Na7H3N4O15 (P-3)
functional: ML-r²SCANh
electronic permittivity: 2.15

LuGa8V7O24 (P-3m1)
functional: ML-r²SCAN+U and HSE06
electronic permittivity: 4.45